Surrogate-model predictions for materials that may not exist (not first-principles results)

When a dilute S solute in Zr in P63/mmc is calculated with ML-r²SCAN+rVV10, the solution energy E_sol (elemental solute reference) is -1.31 eV. When Pt7Ca2Au11 in No. 123 is calculated with ML-DFT-r2SCAN, the G-modulus is 36.0 GPa. When Cs2Al2O3F2 in No. 12 is calculated with ML-DFT-r2SCAN, the ε(0) is 7.7. We ran ML-DFT-r2SCAN on InTi4N5 in No. 5 and found that its G-modulus is 122 GPa. We ran ML-DFT-r2SCAN on MgRh2S4 in No. 227 (remark: without LO-TO splitting) and found that its top zone-centre optical mode is 388 cm^-1. We ran ML-r²SCAN+rVV10 on Fm-3m Ag(111) with a Fm-3m Mg2Sn(110) overlayer (remark: this method failed a lab check) and found that its work of separation (WoS) is 1.60 J/m². When a Zr2Ag contact to Si(001), with P segregated at the interface is calculated with ML-DFT-r2SCAN, the areal energy density of the interface is -0.96 J/m². We ran ML-DFT-r2SCAN on a crystalline ScTaN2 electrode on amorphous HfO2, interfacial oxygen 2 nm⁻² (remark: a learned potential made the glass; this method failed a lab check) and found that its effective work function is 4.01 eV. We ran ML-DFT-r2SCAN on Li2GeSeS2 in No. 36 and found that its E_f is -0.99 eV per atom. We ran ML-DFT-r2SCAN on AgGa5 in No. 140 and found that its G-modulus is 18.2 GPa. When Bi21Te14P4Pt3Pb7 in No. 164 is calculated with ML-r²SCAN+rVV10, the incompressibility is 43.1 GPa. We ran ML-r²SCAN on a learned potential's paths on C migration by the vacancy mechanism in Sc3CoSb7C5 in R3m (path: the easiest) and found that its E_m is 1.92 eV. We ran ML-DFT-HSE06 on the (100) face of Ba3SrBi6B12O32 in No. 4 (from the bulk band edges) and found that its valence band maximum below the vacuum level is 6.63 eV. When a vacancy on the germanium sublattice in SrGeSe2 in No. 88 is calculated with ML-DFT-HSE06 (remark: further charges may be stable), the (0/1-) charge transition level above the VBM is 0.39 eV. We ran ML-r²SCAN and r²SCAN+rVV10 on BaSrMgSbP in No. 36 and found that its ε(0) is 14.9. We ran ML-r²SCAN+rVV10 on Pm-3n Nb3Pt(100) on Pnna BiNbO4(010) (remark: this method failed a lab check) and found that its work of separation (WoS) is 2.80 J/m². When Ca(SCN)2·2H2O in Pnma is calculated with ML-r²SCAN+rVV10, the E_f is -0.80 eV per atom. We ran ML-DFT-r2SCAN on NbIrP4 in No. 191 and found that its G-modulus is 107 GPa. We ran ML-r²SCAN+rVV10 with HSE06 band edges on a Fm-3m ScSe(100)/R-3m NaHoS2(10-14) stack (remark: this method failed a lab check; 4f levels left out) and found that its barrier height Φ_Bn is 0.31 eV. We ran ML-DFT-r2SCAN on ThFeSbPb in No. 129 and found that its room-temperature resistivity is 48 micro-ohm cm. We ran ML-r²SCAN+rVV10 on HfBr3 (2L) (remark: this method failed a lab check) and found that its reversible work of separation per unit interface area is 0.211 J/m². We ran ML-DFT-r2SCAN on Zr3Al2N in P4132 and found that its incompressibility is 146 GPa. When Hf3Si4 in No. 139 is calculated with ML-DFT-r2SCAN, the plasma frequency is 4.12 eV. When Sr4ZnBi2F19 in No. 160 is calculated with ML-optB86b-vdW, the predicted E_g is 0.00 eV. When 1L-SnSe on a 1T-TaS2 electrode is calculated with ML-r²SCAN+rVV10, the unrelaxed work of adhesion is 0.39 J/m². When the In0.25Al0.75As/InP heterojunction, strained to Ge0.875Sn0.125 (110) is calculated with ML-HSE06 + spin-orbit coupling (remark: this method failed a lab check), the ΔE_v (In0.25Al0.75As relative to InP) is -0.03 eV. When CdAl4Sb4Se in R3m is calculated with ML-DFT-r2SCAN, the ε(0) is 11.3. We ran ML-RPBE on the (10-10) face of Cr2GaB in No. 194 and found that its CH3 adsorption energy (RPBE) is 0.65 eV. We ran ML-DD-RSH-CAM on an oxygen self-interstitial in RbInO2 in No. 33 (remark: further charges may be stable) and found that its (0/1-) charge transition level above the VBM is 3.65 eV. When amorphous SiN0.786 (mass density 2.315 g cm⁻³) is calculated with ML-DFT-r2SCAN (remark: a learned potential made the glass), the static k value is 10.0. When ZrRh3 on Ge(110) is calculated with ML-r²SCAN with HSE06 band edges (remark: this method failed a lab check), the barrier height Φ_Bn is 0.58 eV. We ran ML-r²SCAN with HSE06 band edges on a V3Sn contact to SiGe(110) (remark: this method failed a lab check) and found that its barrier height Φ_Bn is 0.59 eV.